# Output of a DFT surrogate for materials that may not exist

[ML-r2SCAN+rVV10] Ga (P63/mmc), dilute Pt solute: heat of solution from its element = -1.03 eV
[ML-DFT-r2SCAN] ordered AlSb0.125P0.875 (#216): static dielectric constant = 9.9